Estimates for ideal, clean interfaces

ML-r2SCAN+rVV10 predicts that Nb3Sn (111) [Pm-3n]/Y2C (0001) [R-3m] has an interfacial work of separation of 2.41 J m⁻².

ML-r2SCAN+rVV10 gives Pnma ZrPtGe(101) on I-4 Ti3Ge(101) an interfacial work of separation of 3.78 J m⁻².

ML-r2SCAN+rVV10 predicts that 4H SiC (10-10)/Ba3Nb2O8 (0001) [R-3m] has an interfacial work of separation of 1.08 J m⁻².

ML-r2SCAN+rVV10 gives PtP2 (110) [Pa-3]/KTaO3 (110) [Pm-3m] an interfacial work of separation of 1.38 J m⁻².

ML-r2SCAN+rVV10 predicts that Hf2Si (101) [I4/mcm]/LiTl (100) [Pm-3m] has an interfacial work of separation of 2.12 J m⁻².

ML-r2SCAN+rVV10 predicts that Fddd TiGe2(010) on Pm-3m CsAu(100) (remark: this method failed a lab check: work of separation) has an interfacial work of separation of 1.23 J m⁻².

ML-r2SCAN+rVV10 predicts that Pnma CoB(110) on Immm LiC(101) (remark: this method failed a lab check: work of separation) has an interfacial work of separation of 1.73 J m⁻².

ML-r2SCAN+rVV10 predicts that P4/mmm PdHg(110) on Pm-3m TiTc(100) has an interfacial work of separation of 2.8 J m⁻².

ML-r2SCAN+rVV10 predicts that CoSn (10-10) [P6/mmm]/V2AlC (0001) [P63/mmc] has an interfacial work of separation of 4.18 J m⁻².

ML-r2SCAN+rVV10 gives ZrTe3 (001) [P21/m]/NiAs (10-10) [P63/mmc] an interfacial work of separation of 0.43 J m⁻².

ML-r2SCAN+rVV10 predicts that R-3m Bi3Se4(0001) on F-43m GaP(110) (remark: this method failed a lab check: work of separation) has an interfacial work of separation of 0.71 J m⁻².

ML-r2SCAN+rVV10 gives the TaN-terminated tungsten carbide-type TaN (10−11)/Pt (001) interface (remark: this method has passed no lab check, and failed one on pairs that react) an interfacial work of separation of 4.06 J m⁻².

ML-r2SCAN+rVV10 gives InTe (100) [Fm-3m]/Zr (10-10) [P63/mmc] an interfacial work of separation of 2.43 J m⁻².

ML-r2SCAN+rVV10 predicts that Pd4S (001) [P-421c]/K3AuO (110) [Pm-3m] (remark: this method failed a lab check: work of separation) has an interfacial work of separation of 0.78 J m⁻².

ML-r2SCAN+rVV10 predicts that the corundum-type Al2O3 (01−12)/Be (0001) interface (remark: this method failed a lab check: a work of adhesion's change between two substrates) has an interfacial work of separation of 1.19 J m⁻².

ML-r2SCAN+rVV10 gives Ti5Al2C3 (0001) [R-3m]/LaRh2 (111) [Fd-3m] an interfacial work of separation of 3.23 J m⁻².

ML-r2SCAN+rVV10 predicts that PtSe2 (0001) [P-3m1]/YCo5 (0001) [P6/mmm] has an interfacial work of separation of 1.98 J m⁻².

ML-r2SCAN+rVV10 predicts that Cu3Al (001) [Pmmn]/Al2O3 (11-23) [R-3c] (remark: this method failed a lab check: work of separation) has an interfacial work of separation of 1.78 J m⁻².

ML-r2SCAN+rVV10 predicts that Mo(110) on NaTaO3(001) (orthorhombic perovskite structure) (remark: this method failed a lab check: a work of adhesion's change between two substrates) has an interfacial work of separation of 1.89 J m⁻².

ML-r2SCAN+rVV10 predicts that Au (110) [Fm-3m]/LiB3O5 (100) [Pna21] (remark: this method failed a lab check: work of separation) has an interfacial work of separation of 0.63 J m⁻².

ML-r2SCAN+rVV10 predicts that the CaWO4 (112)/Re (0001) interface (remark: this method failed a lab check: a work of adhesion's change between two substrates) has an interfacial work of separation of 0.93 J m⁻².

ML-r2SCAN+rVV10 predicts that Ni (110) [Fm-3m]/KCuO2 (110) [Cmcm] (remark: this method failed a lab check: work of separation) has an interfacial work of separation of 1.46 J m⁻².

ML-r2SCAN+rVV10 predicts that TlCl (100) [Pm-3m]/Ca4Bi2O (001) [I4/mmm] has an interfacial work of separation of 0.43 J m⁻².

ML-r2SCAN+rVV10 predicts that W (110) [Im-3m]/MgAg (100) [Pm-3m] has an interfacial work of separation of 2.76 J m⁻².